Estimates, from a fitted model

For each compound: ML-estimated hardness [GPa]; ML-estimated Debye characteristic temperature [kelvin]; ML-estimated total thermal conductivity [W/mK]
CaAl<sub>2</sub>GeSe<sub>6</sub> [R3] | 4.0, 238, 0.9
KScTe2O8 | 4.7, 346, 3.6
Rb<sub>1.8</sub>Cs<sub>0.2</sub>W<sub>2</sub>O<sub>7</sub> | 3.8, 270, 1.2
Ta0.94Re0.06 | 2.8, 269, 34
In<sub>4</sub>Fe<sub>2</sub>HgSe<sub>9</sub> | 1.9, 187, 1.4
Nd0.45Zr2Al0.55C | 5.5, 416, 16
Yb<sub>2</sub>Zr<sub>6</sub>Cr<sub>2</sub>Sn<sub>2</sub>C<sub>7</sub> | 7.9, 416, 7.4
Si<sub>0.4</sub>TeSb<sub>0.6</sub> | 1.2, 181, 0.8
Fe<sub>2.85</sub>Co<sub>0.15</sub>N<sub>1.08</sub> | 7.7, 413, 7.2
InSb5O14 | 9, 454, 7.5
GdC<sub>0.8</sub>B<sub>0.2</sub>Rh<sub>3</sub> | 5.2, 319, 6.8
KYAs2O7 | 4.4, 350, 2.3
CeTa<sub>3</sub>SiB<sub>4</sub> | 21, 466, 19
Mn<sub>2</sub>GeC | 3.4, 457, 14
Mn<sub>2.15</sub>Rh<sub>0.1</sub>Ir<sub>4.9</sub>B<sub>2</sub> | 6.7, 301, 11
TaB<sub>6</sub> [Pm-3m] | 26, 629, 37